These calculated values have been blurred a little, so none is exact.

For In0.5Al0.5As/InAs0.1875P0.8125 on InP(001), approximate HSE06 with spin–orbit coupling gives the valence band discontinuity ΔE_v (positive if higher in In₀.₅Al₀.₅As) as -0.01 eV.
Approximate DFT (r2SCAN) | Ru-vacancy-assisted migration of Ru-site Ga in elemental ruthenium | E_bind of the vacancy-impurity complex (attractive if > 0) | about 0.4 eV
Going by approximate HSE06 with spin–orbit coupling, the valence band discontinuity ΔE_v (positive if higher in Si₀.₃₇₅Ge₀.₆₂₅) for Si₀.₃₇₅Ge₀.₆₂₅/Si (substrate: Si₀.₇₅Ge₀.₂₅(001)) should be 0.49 eV.
Checked the approximate r2SCAN+rVV10 with HSE06 band edges Schottky barrier height for electrons for the Hf₅Te₄ (110) (I4/m)/AgScSe₂ (101̄4) (P3̄m1) interface (remark: this method failed a lab check: a barrier's change between two metals on one substrate) and got about 1.5 eV.
For the 2D heterostructure Cu₂WS₄/antimonene, approximate r2SCAN+rVV10 with HSE06 band edges gives the conduction band discontinuity ΔE_c (positive if higher in Cu₂WS₄) as -0.3 eV.
Turning to P41212 MgAs4(100) on P4/nmm SnO(001), the approximate r2SCAN+rVV10 with HSE06 band edges valence band discontinuity ΔE_v (positive if higher in MgAs₄) amounts to -0.3 eV.
With exchange and correlation described by approximate dielectric-dependent hybrid with spin–orbit coupling, the conduction band discontinuity ΔE_c (positive if higher in β-Al₀.₇₅In₀.₂₅GaO₃) for β-Al0.75Ga1.25O3/β-Al0.75In0.25GaO3 on β-Ga2O3(010) is about -0.39 eV.
The ε(2+/+) − E_v obtained with approximate hybrid DFT (HSE06) for interstitial O in cubic Y2O3 (Ia-3) is 0.1 eV.
At the approximate DFT (r2SCAN) level, the upper bound on the 3D migration barrier for Zn migration by the interstitial mechanism in La2O3 (P-3m1, hexagonal, charge 0) is 2.26 eV.
For the 2D heterostructure ZrNI/ZrNCl, the conduction band discontinuity ΔE_c (positive if higher in ZrNI) at the approximate r2SCAN+rVV10 with HSE06 band edges level of theory is about 0.06 eV.
Density functional theory with approximate hybrid DFT (HSE06) puts the E_bind (positive means attraction) for neutral defects for Sn at the In position complexed with Al at the Ga position (Sn_In–Al_Ga) in indium gallium zinc oxide (P2/m, no. 10, atomically ordered alloy) at about -0.18 eV.
This section concerns a Se vacancy complexed with N at the Se position (V_Se–N_Se) in zinc monoselenide, whose E_bind (positive means attraction) for neutral defects in approximate hybrid DFT (HSE06) is 1.62 eV.
Approximate hybrid DFT (HSE06) puts the segregation energy relative to bulk silicon for S in place of Ge or Si at the interface of Si0.75Ge0.25 on Si(110) (1.19×10¹⁴ per cm²) (remark: the alloy is an ordered stand-in) at -0.1 eV.
The approximate DFT (r2SCAN) value of the migration barrier along [0 0 1] for Ti-vacancy-assisted migration of Ti-site Zr in titanium(IV) oxide (P4₂/mnm, no. 136, rutile, -4 charge state) is 2.41 eV.
For Al₀.₂₅Ga₀.₇₅As on (001) GaAs with P substitution for As at the interface (0.78·10¹⁴ at./cm²), the E_seg (relative to bulk GaAs) expected from approximate DFT (r2SCAN) is about -0.03 eV.
Evaluating the valence band discontinuity ΔE_v (positive if higher in NbFeSb) for F-43m NbFeSb(110) on P21/c Pb2O3(10-1) with approximate r2SCAN+rVV10 with HSE06 band edges gives about 0.95 eV.
The approximate HSE06 with spin–orbit coupling prediction for the conduction band discontinuity ΔE_c (positive if higher in Zn₀.₆₈₇₅Mg₀.₃₁₂₅Se) of Zn0.8125Cd0.1875S0.75Se0.25/Zn0.6875Mg0.3125Se on GaAs(001) is about 0.06 eV.
